A fitted model's guesses for known or invented materials.

ML-r2SCAN+U predicts that Ti$_{2}$WO$_{6}$ in Pnnm has a valence-band hole effective mass of 2.51 m₀. ML-DFT (r2SCAN) gives Gd$_{2}$YMo$_{3}$N$_{9}$ in Pca2$_{1}$ a valence-band hole effective mass of 2.04 m₀. ML-r2SCAN+U gives SnMnSc$_{2}$O$_{6}$ in P2$_{1}$/c a valence-band hole effective mass of 7.0 m₀. ML-DFT (r2SCAN) gives Mn$_{3}$ClF$_{5}$ in Cm a valence-band hole effective mass of 5.5 m₀. ML-DFT (r2SCAN) predicts that KTl$_{2}$PuF$_{6}$ in C2/m has a valence-band hole effective mass of 40 m₀. ML-r2SCAN+U gives BaWF7 in P1 a valence-band hole effective mass of 29.0 m₀. ML-r2SCAN+rVV10 predicts that Ho4Te11H12PtS8 in P-1 has a valence-band hole effective mass of 1.21 m₀. ML-DFT (r2SCAN) gives Sr2OsN4 in P21/m a valence-band hole effective mass of 4.1 m₀. ML-r2SCAN+rVV10, without spin-orbit coupling, averaged at 300 K, over all directions gives CsAl$_{3}$In$_{2}$Si$_{21}$Te$_{36}$ in P1 a mean hole effective mass m$_{h}$* of 3.7 m₀. ML-r2SCAN+rVV10 predicts that Ta$_{2}$O$_{5}$ in P2$_{1}$/m has a valence-band hole effective mass of 3.22 m₀. ML-DFT (r2SCAN) gives KSrAgF$_{8}$ in P2$_{1}$ a valence-band hole effective mass of 11.9 m₀. ML-r2SCAN+U gives Na$_{4}$NiF$_{6}$ in R-3c a valence-band hole effective mass of 22.2 m₀.